crystal  symmetry  case  theory  remark  result
Ti2ScKO6  P2_1/m  -  ML-PBE0  without LO-TO splitting  top zone-centre optical mode 887 1/cm
MnCrZr  Pm  -  ML-DFT (r2SCAN)  -  Drude plasma frequency 1.95 eV
Al9Sc3NaF37  P6_3/m  -  ML-DFT (r2SCAN)  -  heat of formation -3.87 eV atom⁻¹
HfScLi2N3  R-3m  -  ML-DFT (r2SCAN)  -  heat of formation -1.57 eV atom⁻¹
TiOs on c-BN(001)  -  -  ML-r2SCAN with HSE06 band edges  this method failed a lab check  barrier height ΦBn 3.25 eV
CuLa2SeO6  C2/m  -  ML-PBEsol+U  -  low-frequency dielectric constant 28.1
La4Sb3  I-43d  -  ML-DFT (r2SCAN)  -  ρ(300 K) 179 μΩ-cm
ReScGe (11-21)  P-62m  -  ML-RPBE  -  RPBE adsorption energy of C 1.11 eV
Nb20In6Fe5Si9  I-43m  -  ML-DFT (r2SCAN)  -  predicted VBM–CBM gap 0.00 eV
MnCuO3  R-3  -  ML-PBEsol+U  without LO-TO splitting  top zone-centre optical mode 639 1/cm
Ca6SeO5  C2/m  Se vacancy  ML-DD-RSH-CAM  further charges may be stable  charge-state transition level (+/0) referenced to the VBM 3.84 eV
ordered Hg0.25Zn0.75O  Pmn2_1  -  ML-r2SCAN and r2SCAN+rVV10  -  low-frequency dielectric constant 13.7